Surrogate-model predictions

Q: What does ML-predicted r2SCAN+rVV10 give for cubic YPt<sub>3</sub>(111) deposited on cubic CuAu<sub>3</sub>(110)?
A: The work per unit area to separate the interface into two free surfaces is 2.79 J/m².

Q: What does ML-predicted r2SCAN+rVV10 give for hexagonal AlB<sub>2</sub>(0001) deposited on cubic Th(100)?
A: The work per unit area to separate the interface into two free surfaces is 3.8 J/m².

Task: estimate the ML-predicted r2SCAN+rVV10 result for hexagonal CrSb(10-10) deposited on trigonal La<sub>2</sub>O<sub>2</sub>Se(01-11) (remark: this method failed a lab check: work of separation).
Answer: work per unit area to separate the interface into two free surfaces 0.56 J/m²

Q: What does ML-predicted r2SCAN+rVV10 give for Nb(110)/N-terminated Ti<sub>3</sub>AlN(111) (antiperovskite structure) (remark: this method has passed no lab check, and failed one on pairs that react)?
A: The reversible work per unit area to separate the interface into two free surfaces is 4.44 J/m².